# Neural-network predictions for materials that may not exist

Calculations on AlFePO5 (P3121) with ML-HSE06 yield a refractive index n of 1.600.
Calculations on Sc3CrCu2O8 (P4/mnc) with ML-r2SCAN yield a refractive index n of 2.38.
Calculations on ordered TbI0.5Cl0.5O (P4/nmm) with ML-HSE06 yield a refractive index n of 2.03.
With ML-HSE06, on the structure from r2SCAN+U, of the electrons alone, at long wavelengths, we obtain for Sn4BaO8 (R-3m) a refractive index n of 1.87.
With ML-r2SCAN, we obtain for Cr2SiGe2Se6 (P-1) a refractive index n of 3.38.
With ML-HSE06, we obtain for RhTi7(CO3)16 (P-1) a refractive index n of 1.84.
With ML-HSE06, we obtain for monoclinic zirconium(IV) molybdate (C2/c) a refractive index n of 2.06.
Calculations on CrCa3Ba6N8 (R3m) with ML-HSE06 yield a refractive index n of 2.43.